Machine-learning estimates, not calculations

Formula	Symmetry	Case	Theory	Result
crystalline InGaZnO4, with Ga and Zn ordered in rows	-	one Cd atom in place of a host In atom with the La-on-Ga substitution as its nearest neighbour	surrogate HSE06	binding energy of the +1 complex 0.35 eV
α-Al2O3	-	Al on O's site next to La on Al's site	ML-predicted HSE06	pair binding energy for a Fermi level at mid-gap 1.53 eV
rock-salt MgO	-	vacancy on the magnesium site next to interstitial iron	ML-estimated HSE06	binding energy of the pair in charge state 0 3.33 eV
beta-Ga2O3	C2/m	nearest-neighbor pair of a lithium interstitial and zirconium at a gallium site	ML-HSE06	charge-conserving binding energy for Zr_Ga(+1) + Li_i(+1) → Zr_Ga–Li_i(+2) -0.39 eV
monoclinic HfO2	-	Br on O's site next to Sc on Hf's site	ML-predicted HSE06	energy gain upon Br_O(+3) + Sc_Hf(-1) → Br_O–Sc_Hf(+2) 1.41 eV
4H-SiC	P63mc	Al on C's site next to interstitial Cr	ML-HSE06	stabilization energy of the pair in Al_C(-1) + Cr_i(+1) → Al_C–Cr_i(0) 1.18 eV
Hf0.5Zr0.5O2 in hafnia's polar orthorhombic form, with Hf and Zr in alternate (001) planes	-	vacancy left by a missing Hf atom immediately neighbouring one Zr atom in place of a host O atom	estimated HSE06	binding energy of the 0 complex 5.48 eV
bulk 2H-MoS2	-	F_i interstitial beside substitutional Si on the S sublattice	surrogate HSE06	binding energy (positive if they attract) (Si_S(-1) + F_i(-1) → Si_S–F_i(-2)) -0.08 eV